amorphous ZrO2 with an AgPt metal gate
functional: ML-DFT-r2SCAN
remark: a learned potential made the glass
unrelaxed W_sep: 0.87 J/m2

Al2O3-Y2O3-SiO2 glass (46.2 mol% Y2O3 and 7.7 mol% SiO2, balance Al2O3)
functional: ML-DFT-r2SCAN
remark: a learned potential made the glass
estimated gap with tail states: 4.23 eV